Rough figures, taken from calculations and perturbed at random

At the approximate DFT (r2SCAN) level, Ge migration by the interstitial mechanism in SiC (space group F-43m) (3C, charge 0) shows a migration barrier for 3D percolation of 1.04 eV.

According to approximate DFT (r2SCAN), interstitial P (P_i) diffusion in rutile SnO2 (q=+3) (remark: At the lowest form or the saddle a carrier is only weakly bound, and spreads over much of the supercell) has a migration barrier Em in the [0 0 1] direction of 1.79 eV.

At the approximate hybrid DFT (HSE06) level, Sn migration by the interstitial mechanism in LaAlO3 (space group R-3c) (rhombohedral, charge +4) (remark: In r2SCAN a form with the displaced host atom further from the guest, or the host further rearranged, lies up to 0.5 eV below the lowest compact form) shows a migration barrier for 3D percolation of 2.99 eV.

According to approximate DFT (r2SCAN), diffusion of Co-site Cu via Co vacancies in hcp Co has a migration barrier for 3D percolation of 0.81 eV.

At the approximate DFT (r2SCAN) level, Mn migration by the vacancy mechanism in Ti (space group P63/mmc) (hcp, on Ti's site, paired with a vacancy of Ti) shows a 2D migration barrier in the (0 0 1) plane of 1.1 eV.

According to approximate DFT (r2SCAN), diffusion of Ag-site Re via Ag vacancies in fcc Ag (remark: The lowest form has the vacancy as far from the guest as the definition allows, so they may repel, and be kept together only by the definition) has a migration barrier for 3D percolation of 0.81 eV.

According to approximate DFT (r2SCAN), interstitial Sn (Sn_i) diffusion in zircon-type HfSiO4 (q=+4) has a migration barrier Em in the [0 0 1] direction of 1.51 eV.

At the approximate hybrid DFT (HSE06) level, interstitial Ag (Ag_i) diffusion in hexagonal BN (q=0, unpaired electrons: 1) shows a 2D migration barrier in the (0 0 1) plane of 0.3 eV.

According to approximate DFT (r2SCAN), interstitial In (In_i) diffusion in bulk 2H-WS2 (q=+1) (remark: r2SCAN's barrier changed by -0.28 eV from the smaller supercell to the larger, so it may not be converged in the cell's size) has a 2D migration barrier in the (0 0 1) plane of 1.6 eV.

At the approximate DFT (r2SCAN) level, Br migration by the interstitial mechanism in ZnS (space group F-43m) (zinc-blende, charge -1) shows a migration barrier for 3D percolation of 0.42 eV.

According to approximate DFT (r2SCAN), interstitial P (P_i) diffusion in hexagonal La2O3 (q=-1) has a 2D migration barrier in the (0 0 1) plane of 1.39 eV.

At the approximate DFT (r2SCAN) level, interstitial Si (Si_i) diffusion in zincblende GaAs (q=+2) shows a migration barrier for 3D percolation of 1.05 eV.

According to approximate hybrid DFT (HSE06), interstitial Pd (Pd_i) diffusion in α-quartz GeO2 (q=0) has a migration barrier Em in the [0 0 1] direction of 0.38 eV.

According to approximate DFT (r2SCAN), interstitial vanadium diffusion in rhombohedral LiTaO3 (q=+5) (remark: The lowest form's or the saddle's largest moves, in the smaller cell and then in HSE06, add up to over 0.8 Å, so HSE06's value is less sure) has a migration barrier for 3D percolation of 2.99 eV.

According to approximate hybrid DFT (HSE06), interstitial K (K_i) diffusion in zincblende ZnSe (q=+1) has a migration barrier for 3D percolation of 0.32 eV.

According to approximate DFT (r2SCAN), Zn migration by the interstitial mechanism in Sc2O3 (space group Ia-3) (bixbyite, charge 0) has a migration barrier for 3D percolation of 1.2 eV.

At the approximate hybrid DFT (HSE06) level, interstitial La (La_i) diffusion in zincblende InP (q=+3) shows a migration barrier for 3D percolation of 0.92 eV.

At the approximate DFT (r2SCAN) level, Pt migration by the interstitial mechanism in Si2N2O (space group Cmc21) (orthorhombic, charge 0) shows a migration barrier Em in the [0 0 1] direction of 0.66 eV.

At the approximate hybrid DFT (HSE06) level, Pd migration by the interstitial mechanism in TiO2 (space group P42/mnm) (rutile, charge +2) shows a migration barrier Em in the [0 0 1] direction of 1.04 eV.

At the approximate hybrid DFT (HSE06) level, Cl migration by the interstitial mechanism in Y3Al5O12 (space group Ia-3d) (garnet, charge +1) shows a migration barrier for 3D percolation of 1.52 eV.

According to approximate hybrid DFT (HSE06), interstitial Ca (Ca_i) diffusion in zincblende CdTe (q=+2) has a migration barrier for 3D percolation of 1.19 eV.

According to approximate DFT (r2SCAN), interstitial Pd (Pd_i) diffusion in orthorhombic YF3 (q=0) has a migration barrier Em in the [0 1 0] direction of 0.76 eV.

At the approximate DFT (r2SCAN) level, diffusion of Zn-site Mg via Zn vacancies in zincblende ZnTe (q=-2) shows a migration barrier for 3D percolation of 1.14 eV.

According to approximate DFT (r2SCAN), interstitial Sb (Sb_i) diffusion in α-quartz SiO2 (q=-1) (remark: r2SCAN's barrier changed by +0.34 eV from the smaller supercell to the larger, so it may not be converged in the cell's size; The lowest form's or the saddle's largest moves, in the smaller cell and then in HSE06, add up to over 0.8 Å, so HSE06's value is less sure) has a migration barrier Em in the [0 0 1] direction of 1.04 eV.